According to ML-r²SCAN with HSE06's shift, non-crystalline (B2O3)0.408(SiO2)0.408(GeO2)0.183 (remark: a learned potential made the glass; this method failed a lab check) has an index of refraction at 633 nm of 1.481.
At the ML-r²SCAN with HSE06's shift level, amorphous W92B8 oxynitride with 42% N (remark: a learned potential made the glass; this method failed a lab check) shows an index of refraction at 633 nm of 2.403.
According to ML-r²SCAN with HSE06's shift, non-crystalline Al0.52Si0.37W0.11O1.345N0.336 (remark: a learned potential made the glass; this method failed a lab check) has an index of refraction at 633 nm of 1.769.
According to ML-r²SCAN with HSE06's shift, amorphous W39H61 at 1.626 g/cm³ (remark: a learned potential made the glass; this method failed a lab check) has an index of refraction at 633 nm of 2.294.
At the ML-r²SCAN with HSE06's shift level, non-crystalline B60N11H29 (at.%, 1.966 g/cc) (remark: a learned potential made the glass; this method failed a lab check) shows an index of refraction at 633 nm of 2.69.
According to ML-r²SCAN with HSE06's shift, non-crystalline (Al2O3)0.61(La2O3)0.39 (remark: a learned potential made the glass; this method failed a lab check) has an index of refraction at 633 nm of 1.841.
At the ML-r²SCAN with HSE06's shift level, non-crystalline (WO3)0.678(La2O3)0.111(SiO2)0.156(BaO)0.056 (remark: a learned potential made the glass; this method failed a lab check) shows an index of refraction at 633 nm of 1.843.
According to ML-r²SCAN with HSE06's shift, non-crystalline Zr0.66Si0.34O1.195N0.537 (remark: a learned potential made the glass; this method failed a lab check) has an index of refraction at 633 nm of 2.206.
According to ML-r²SCAN with HSE06's shift, non-crystalline (HfO2)0.544(GeO2)0.233(Al2O3)0.111(ZrO2)0.111 (remark: a learned potential made the glass; this method failed a lab check) has an index of refraction at 633 nm of 1.964.
According to ML-r²SCAN with HSE06's shift, non-crystalline (B2O3)0.709(SiO2)0.291 (remark: a learned potential made the glass; this method failed a lab check) has an index of refraction at 633 nm of 1.467.
According to ML-r²SCAN with HSE06's shift, non-crystalline (Nb2O5)0.274(ZrO2)0.519(K2O)0.148(Sc2O3)0.059 (remark: a learned potential made the glass; this method failed a lab check) has an index of refraction at 633 nm of 2.057.
At the ML-r²SCAN with HSE06's shift level, non-crystalline Si0.63B0.37O0.726N0.726 (remark: a learned potential made the glass; this method failed a lab check) shows an index of refraction at 633 nm of 1.717.
According to ML-r²SCAN with HSE06's shift, non-crystalline Zr20C17N20H43 (2.296 g/cc) (remark: a learned potential made the glass; this method failed a lab check) has an index of refraction at 633 nm of 2.523.
At the ML-r²SCAN with HSE06's shift level, amorphous In53Ga25Sn14Zn8 oxide (remark: a learned potential made the glass; this method failed a lab check) shows an index of refraction at 633 nm of 2.069.
According to ML-r²SCAN with HSE06's shift, non-crystalline (ZnO)0.591(MgO)0.273(Al2O3)0.097(Ga2O3)0.04 (remark: a learned potential made the glass; this method failed a lab check) has an index of refraction at 633 nm of 1.850.
According to ML-r²SCAN with HSE06's shift, non-crystalline (P2O5)0.653(TiO2)0.347 (remark: a learned potential made the glass; this method failed a lab check) has an index of refraction at 633 nm of 1.709.